To the reader: each result here is what a machine-learned model estimates the named functional would give, not a calculation or measurement. Some random noise has been added.

Question: For Ir(001) bonded to antifluorite-type Na2O(111) with Cr at 13.5 atoms per nm² in between (remark: this method failed a lab check: a work of adhesion's change between two substrates), what is the relaxed work of adhesion in ML-predicted r2SCAN+rVV10? Answer: about 2.1 J/m2.
Property: binding energy; system: SiGe, ordered as zinc blende (the real alloy is random) containing the Mn_Ge substitutional defect and vanadium at an interstitial site as nearest neighbours (remark: all defects neutral); ML-predicted HSE06 value: about 2.6 eV.
Question: For the TiAl(101)/fluorite-type CaF2(111) junction incorporating N impurities at 8.9e14 cm⁻² (remark: this method failed a lab check: a work of adhesion's change between two substrates), what is the relaxed film-substrate work of separation in ML-predicted r2SCAN+rVV10? Answer: 0.7 J/m².
Method: ML-predicted r2SCAN; property: interfacial work of separation; structure: Ag(001) on Ta-ended Ta2B(001) (CuAl2 structure) with Cr at 1.00 monolayer coverage where the two meet (remark: not checked against measurements); value: 2.9 J/m².
Property: pairwise binding energy; system: a complex of the Hf_i defect and the Sn_Ge substitutional defect at nearest-neighbour separation in SiGe, ordered as zinc blende (the real alloy is random) (remark: all defects neutral); ML-predicted HSE06 value: about 0.5 eV.
For the Mn interstitial in the interfacial region of PdSi/Ge(001) (remark: an idealized interface), the minimum segregation energy (interface minus semiconductor interior, at the most favourable site) expected from ML-predicted r2SCAN is about -1.9 eV.
